{"formula": "AlAs0.375P0.625/In0.375Al0.1875Ga0.4375As on GaAs(001)", "xc": "ML-HSE06 + SOC", "remark": "this method failed a lab check", "conduction band lineup (In0.375Al0.1875Ga0.4375As measured from AlAs0.375P0.625) [eV]": 0.07}
{"formula": "CdSe/Zn0.0625Mg0.9375Se0.5Te0.5 heterojunction, pseudomorphic on InAs(001)", "xc": "ML-HSE06 + SOC", "remark": "this method failed a lab check", "conduction band lineup (Zn0.0625Mg0.9375Se0.5Te0.5 measured from CdSe) [eV]": 1.41}
{"formula": "In0.3125Ga0.6875Sb/In0.1875Al0.125Ga0.6875Sb on GaSb(001)", "xc": "ML-HSE06 + SOC", "remark": "this method failed a lab check", "conduction band lineup (In0.1875Al0.125Ga0.6875Sb measured from In0.3125Ga0.6875Sb) [eV]": 0.16}
{"formula": "Mg0.125Cd0.1875Zn0.6875O/GaN heterojunction, pseudomorphic on GaN(0001)", "xc": "ML-HSE06 + SOC", "remark": "this method failed a lab check", "conduction band lineup (GaN measured from Mg0.125Cd0.1875Zn0.6875O) [eV]": 0.63}
{"formula": "Ga0.0625Al0.9375P/Ga0.125Al0.875As heterojunction, pseudomorphic on GaAs(001)", "xc": "ML-HSE06 + SOC", "remark": "this method failed a lab check", "conduction band lineup (Al0.875Ga0.125As measured from Al0.9375Ga0.0625P) [eV]": 0.48}
{"formula": "In0.6875Ga0.3125As0.4375P0.5625/InP heterojunction, pseudomorphic on In0.75Al0.25As(001)", "xc": "ML-HSE06 + SOC", "remark": "this method failed a lab check", "conduction band lineup (InP measured from In0.6875Ga0.3125As0.4375P0.5625) [eV]": 0.17}
{"formula": "GaP0.5625As0.4375/Ga0.375In0.625P heterojunction, pseudomorphic on InP(001)", "xc": "ML-HSE06 + SOC", "remark": "this method failed a lab check", "conduction band lineup (In0.625Ga0.375P measured from GaAs0.4375P0.5625) [eV]": -0.04}
{"formula": "Cd0.8125Zn0.1875Se/ZnSe heterojunction, pseudomorphic on GaAs(110)", "xc": "ML-HSE06 + SOC", "remark": "this method failed a lab check", "conduction band lineup (ZnSe measured from Zn0.1875Cd0.8125Se) [eV]": 0.61}
{"formula": "Al0.0625In0.9375P/Al0.1875In0.8125As heterojunction, pseudomorphic on InP(001)", "xc": "ML-HSE06 + SOC", "remark": "this method failed a lab check", "conduction band lineup (In0.8125Al0.1875As measured from In0.9375Al0.0625P) [eV]": -0.29}
{"formula": "GaSb0.5625As0.4375/Ga0.6875In0.3125As heterojunction, pseudomorphic on GaSb(110)", "xc": "ML-HSE06 + SOC", "remark": "this method failed a lab check", "conduction band lineup (In0.3125Ga0.6875As measured from GaAs0.4375Sb0.5625) [eV]": -0.47}
{"formula": "Ge/Ge0.125Si0.875 heterojunction, pseudomorphic on GaAs0.9375Sb0.0625(001)", "xc": "ML-HSE06 + SOC", "remark": "this method failed a lab check", "conduction band lineup (Si0.875Ge0.125 measured from Ge) [eV]": -0.61}
{"formula": "Ge0.71875Si0.28125/Ge0.25Si0.75 heterojunction, pseudomorphic on Si0.9375Ge0.0625(110)", "xc": "ML-HSE06 + SOC", "remark": "this method failed a lab check", "conduction band lineup (Si0.75Ge0.25 measured from Si0.28125Ge0.71875) [eV]": -0.08}
{"formula": "CdTe0.0625S0.9375/Al0.1875Ga0.8125As0.375P0.625 heterojunction, pseudomorphic on InP(110)", "xc": "ML-HSE06 + SOC", "remark": "this method failed a lab check", "conduction band lineup (Al0.1875Ga0.8125As0.375P0.625 measured from CdS0.9375Te0.0625) [eV]": 0.37}
{"formula": "AlSb/Mg0.6875Hg0.3125Se heterojunction, pseudomorphic on Al0.9375Ga0.0625Sb(001)", "xc": "ML-HSE06 + SOC", "remark": "this method failed a lab check", "conduction band lineup (Hg0.3125Mg0.6875Se measured from AlSb) [eV]": -1.05}
{"formula": "In0.5Al0.375Ga0.125As/In0.125Ga0.875As0.125Sb0.875 on In0.75Al0.25As(001)", "xc": "ML-HSE06 + SOC", "remark": "this method failed a lab check", "conduction band lineup (In0.125Ga0.875As0.125Sb0.875 measured from In0.5Al0.375Ga0.125As) [eV]": 0.30}
{"formula": "ZnTe/In0.5Al0.5As0.125P0.875 heterojunction, pseudomorphic on InP(001)", "xc": "ML-HSE06 + SOC", "remark": "this method failed a lab check", "conduction band lineup (In0.5Al0.5As0.125P0.875 measured from ZnTe) [eV]": -0.70}
{"formula": "Al0.375In0.625P/In0.25Al0.75As0.75Sb0.25 heterojunction, pseudomorphic on GaSb(001)", "xc": "ML-HSE06 + SOC", "remark": "this method failed a lab check", "conduction band lineup (In0.25Al0.75As0.75Sb0.25 measured from In0.625Al0.375P) [eV]": 0.15}
{"formula": "InSb0.125As0.875/In0.1875Al0.4375Ga0.375Sb heterojunction, pseudomorphic on AlAs0.25Sb0.75(110)", "xc": "ML-HSE06 + SOC", "remark": "this method failed a lab check", "conduction band lineup (In0.1875Al0.4375Ga0.375Sb measured from InAs0.875Sb0.125) [eV]": 1.10}
{"formula": "InP0.6875Sb0.3125/In0.75Al0.25P0.3125Sb0.6875 on In0.75Al0.25As(001)", "xc": "ML-HSE06 + SOC", "remark": "this method failed a lab check", "conduction band lineup (In0.75Al0.25P0.3125Sb0.6875 measured from InP0.6875Sb0.3125) [eV]": 0.42}
{"formula": "InAs/GaAs heterojunction, pseudomorphic on InP(001)", "xc": "ML-HSE06 + SOC", "remark": "this method failed a lab check", "conduction band lineup (GaAs measured from InAs) [eV]": 0.38}
{"formula": "Ga0.5Al0.5N/Al0.8125In0.1875N heterojunction, pseudomorphic on ZnO(0001)", "xc": "ML-HSE06 + SOC", "remark": "this method failed a lab check", "conduction band lineup (In0.1875Al0.8125N measured from Al0.5Ga0.5N) [eV]": -0.18}
{"formula": "Ga0.5625Al0.4375As/Al0.625Ga0.375As0.5P0.5 heterojunction, pseudomorphic on AlAs(001)", "xc": "ML-HSE06 + SOC", "remark": "this method failed a lab check", "conduction band lineup (Al0.625Ga0.375As0.5P0.5 measured from Al0.4375Ga0.5625As) [eV]": -0.30}
{"formula": "HgSe/In0.6875Ga0.3125As0.1875Sb0.8125 heterojunction, pseudomorphic on InP(001)", "xc": "ML-HSE06 + SOC", "remark": "this method failed a lab check", "conduction band lineup (In0.6875Ga0.3125As0.1875Sb0.8125 measured from HgSe) [eV]": 1.02}
{"formula": "GaAs0.5Sb0.5/MgS0.5Se0.5 on Si0.5Ge0.5(001)", "xc": "ML-HSE06 + SOC", "remark": "this method failed a lab check", "conduction band lineup (MgS0.5Se0.5 measured from GaAs0.5Sb0.5) [eV]": 0.21}
{"formula": "Ga0.125Al0.875Sb/Ga0.8125In0.1875Sb heterojunction, pseudomorphic on Al0.8125Ga0.1875Sb(001)", "xc": "ML-HSE06 + SOC", "remark": "this method failed a lab check", "conduction band lineup (In0.1875Ga0.8125Sb measured from Al0.875Ga0.125Sb) [eV]": -0.62}
{"formula": "GaAs/In0.8125Al0.1875As on InP(001)", "xc": "ML-HSE06 + SOC", "remark": "this method failed a lab check", "conduction band lineup (In0.8125Al0.1875As measured from GaAs) [eV]": -0.12}
{"formula": "Al0.6875In0.3125P/AlSb0.0625P0.9375 heterojunction, pseudomorphic on GaAs0.4375P0.5625(001)", "xc": "ML-HSE06 + SOC", "remark": "this method failed a lab check", "conduction band lineup (AlP0.9375Sb0.0625 measured from In0.3125Al0.6875P) [eV]": -0.21}
{"formula": "Ga0.625Al0.375N/In0.25Al0.5Ga0.25N heterojunction, pseudomorphic on GaN(0001)", "xc": "ML-HSE06 + SOC", "remark": "this method failed a lab check", "conduction band lineup (In0.25Al0.5Ga0.25N measured from Al0.375Ga0.625N) [eV]": -0.59}
{"formula": "In0.25Ga0.75As/AlAs0.875P0.125 on GaAs(110)", "xc": "ML-HSE06 + SOC", "remark": "this method failed a lab check", "conduction band lineup (AlAs0.875P0.125 measured from In0.25Ga0.75As) [eV]": 0.25}
{"formula": "GaSb/Hg0.125Zn0.5Cd0.375Se heterojunction, pseudomorphic on GaSb(110)", "xc": "ML-HSE06 + SOC", "remark": "this method failed a lab check", "conduction band lineup (Hg0.125Zn0.5Cd0.375Se measured from GaSb) [eV]": -0.75}
{"formula": "In0.4375Ga0.5625As0.1875P0.8125/Al0.9375In0.0625P heterojunction, pseudomorphic on GaAs(001)", "xc": "ML-HSE06 + SOC", "remark": "this method failed a lab check", "conduction band lineup (In0.0625Al0.9375P measured from In0.4375Ga0.5625As0.1875P0.8125) [eV]": -0.33}
{"formula": "In0.6875Al0.0625Ga0.25As0.625P0.375/AlAs heterojunction, pseudomorphic on InP(001)", "xc": "ML-HSE06 + SOC", "remark": "this method failed a lab check", "conduction band lineup (AlAs measured from In0.6875Al0.0625Ga0.25As0.625P0.375) [eV]": 0.47}